Calculated results with some random noise added

monoclinic hafnium oxide, pair made of interstitial Li and a substitutional Sc impurity at the Hf site by approximate hybrid DFT (HSE06) => (1+/0) donor level above the valence band 0.17 eV